Properties predicted by machine learning for possibly hypothetical materials.

We ran ML-r²SCAN on Ti3In2SnPdRh [Cmmm] and found that its ħω_p is 2.36 eV.
We ran ML-r²SCAN with HSE06 band edges on a NiSb₂/InAlAs₂ (110) stack (remark: this method failed a lab check) and found that its barrier height ΦBn is 0.69 eV.
When a Mo (100) contact to ML MoS₂ is calculated with ML-r²SCAN+rVV10, the unrelaxed W_sep is 2.69 J/m^2.
We ran ML-r²SCAN+rVV10 on Pt(111) on Ti2N(111) (anti-rutile structure) (remark: this method failed a lab check) and found that its work of separation is 4.41 J/m^2.
When an Y₀.₅Bi₀.₅ScO₃/CaSnO₃ heterostructure on La₀.₅Y₀.₅ScO₃(001) is calculated with an ML model of a dielectric-dependent hybrid+SOC (remark: this method failed a lab check), the ΔEc (CaSnO₃ relative to Y₀.₅Bi₀.₅ScO₃) is -1.08 eV.
When a (100)-oriented surface of In₂O [Pn3̄m, cubic] is calculated with ML-r²SCAN, the work function φ is 3.94 eV.
We ran ML-r²SCAN+rVV10 on Cs4Rb8H6Se2S [I-42d] and found that its CBM effective mass is 0.60 m0.
When amorphous Si70Al20La10 oxynitride with 64% N is calculated with ML-r²SCAN with HSE06's shift (remark: a learned potential made the glass; this method failed a lab check), the predicted Tauc gap is 4.74 eV.